A fitted model's guesses for materials that may not exist (not first-principles results)

Dy3MoO7 in P212121, #19, for T = 300 K / ML-r2SCAN+U / off-diagonal contribution to lattice thermal conductivity in percent: 28.4
ZrAs2S7 in Fddd, #70, for T = 300 K / ML-r2SCAN+rVV10 / off-diagonal contribution to lattice thermal conductivity in percent: 12.5
SrB8O14 in Pbam, #55, for T = 300 K / ML-r²SCAN / off-diagonal contribution to lattice thermal conductivity in percent: 10.6
LaYO2(CN2) in P3m1, at 300 K / ML-r²SCAN / off-diagonal contribution to lattice thermal conductivity in percent: 6.9